A (101)-oriented surface of copper cadmium gallium telluride CuCd2GaTe4 (#121) (from the bulk band edges) was studied in ML-r2SCAN, where its electron affinity equals 4.22 eV.